Working with MgY2H8? Remember its ML-estimated compression modulus is 68 GPa.
Working with Ba5Cu5O14? Remember its ML-estimated compression modulus is 80 GPa.